ML-r2SCAN predicts that cubic lutetium aluminum silicide Lu3Al6Si2 [Im-3m, No. 229] has an imaginary dielectric function ε2 (interband only) at 2 eV of 31.
ML-r2SCAN gives Sc4PtN3 [P63/mmc] an imaginary dielectric function ε2 (interband only) at 2 eV of 6.0.
ML-r2SCAN predicts that rhombohedral Y7Am7TaNb4S18 [R-3m, No. 166] has an imaginary dielectric function ε2 (interband only) at 2 eV of 9.
ML-r2SCAN gives Au2Ag2Al [Pmmn] an imaginary dielectric function ε2 (interband only) at 2 eV of 7.
ML-r2SCAN gives hexagonal platinum aluminum carbide Pt3AlC2 [P63/mmc, No. 194] an imaginary dielectric function ε2 (interband only) at 2 eV of 16.
ML-r²SCAN+rVV10 predicts that Ba3Zn4Bi2 [C2/m] has an imaginary dielectric function ε2 (interband only) at 2 eV of 15.
ML-r2SCAN gives IrGa5 [I4/mcm] an imaginary dielectric function ε2 (interband only) at 2 eV of 23.
ML-r2SCAN gives Ti2CrPt3 [P63/mmc] an imaginary dielectric function ε2 (interband only) at 2 eV of 29.
ML-r2SCAN gives NiRhSn2 [Pnnm] an imaginary dielectric function ε2 (interband only) at 2 eV of 13.
ML-r2SCAN predicts that Ga8SbAs2 [C2/m] has an imaginary dielectric function ε2 (interband only) at 2 eV of 26.
ML-r2SCAN predicts that SrPd5Au7 [Imm2] has an imaginary dielectric function ε2 (interband only) at 2 eV of 14.
ML-r²SCAN+rVV10 predicts that tetragonal Pt-Sr compound PtSr4 [P4/nbm, No. 125] has an imaginary dielectric function ε2 (interband only) at 2 eV of 6.3.
ML-r2SCAN gives LaTaB4 [P6/mmm] an imaginary dielectric function ε2 (interband only) at 2 eV of 23.
ML-r2SCAN gives Hf4CrZn3 [P4/mmm] an imaginary dielectric function ε2 (interband only) at 2 eV of 23.
ML-r2SCAN gives monoclinic Sc6SiGe2Se3 [C2/m, No. 12] an imaginary dielectric function ε2 (interband only) at 2 eV of 13.
ML-r2SCAN predicts that monoclinic Mg-In-Bi compound Mg2In6Bi [C2/m, No. 12] has an imaginary dielectric function ε2 (interband only) at 2 eV of 21.
ML-r2SCAN gives Hf3Se [Pnma] an imaginary dielectric function ε2 (interband only) at 2 eV of 22.
ML-r2SCAN gives tetragonal molybdenum aluminum boride Mo2AlB [I4mm, No. 107] an imaginary dielectric function ε2 (interband only) at 2 eV of 17.
ML-r2SCAN gives AlNi6P3Au5 [P4/mmm] an imaginary dielectric function ε2 (interband only) at 2 eV of 17.
ML-r2SCAN predicts that hexagonal magnesium platinum indium silicide Mg4Pt2InSi [P-6m2, No. 187] has an imaginary dielectric function ε2 (interband only) at 2 eV of 18.
ML-r2SCAN predicts that orthorhombic In-Mo-Ni compound In6Mo5Ni [Immm, No. 71] has an imaginary dielectric function ε2 (interband only) at 2 eV of 21.
ML-r2SCAN predicts that CaLa2Os2 [P4/mbm] has an imaginary dielectric function ε2 (interband only) at 2 eV of 24.
ML-r2SCAN gives rhombohedral Y-Cr-Al compound YCr2Al20 [R3, No. 146] an imaginary dielectric function ε2 (interband only) at 2 eV of 34.
ML-r2SCAN predicts that orthorhombic Ti-Mn-Ru compound Ti6Mn5Ru [Immm, No. 71] has an imaginary dielectric function ε2 (interband only) at 2 eV of 18.
ML-r²SCAN+rVV10 predicts that tetragonal barium scandium bismuth arsenide Ba2Sc2Bi2As [I4/mmm, No. 139] has an imaginary dielectric function ε2 (interband only) at 2 eV of 12.
ML-r2SCAN predicts that tetragonal Er-Pd-Pb compound Er5PdPb3 [P4/nmm, No. 129] has an imaginary dielectric function ε2 (interband only) at 2 eV of 18.
ML-r2SCAN gives HfTiCSe [P-6m2] an imaginary dielectric function ε2 (interband only) at 2 eV of 12.
ML-r2SCAN gives tetragonal barium rhodium palladium arsenide Ba2Rh3PdAs4 [P-4m2, No. 115] an imaginary dielectric function ε2 (interband only) at 2 eV of 9.
ML-r2SCAN predicts that orthorhombic Ni-Ag-Zn compound Ni3Ag2Zn [Cmmm, No. 65] has an imaginary dielectric function ε2 (interband only) at 2 eV of 15.
ML-r2SCAN gives hexagonal nickel silicide Ni2Si3 [P63/mmc, No. 194] an imaginary dielectric function ε2 (interband only) at 2 eV of 12.
ML-r2SCAN gives orthorhombic Y-Sc-Al compound YScAl3 [Cmcm, No. 63] an imaginary dielectric function ε2 (interband only) at 2 eV of 16.
ML-r2SCAN gives tetragonal Sc-Zr-Pd compound Sc4ZrPd [P4/mmm, No. 123] an imaginary dielectric function ε2 (interband only) at 2 eV of 12.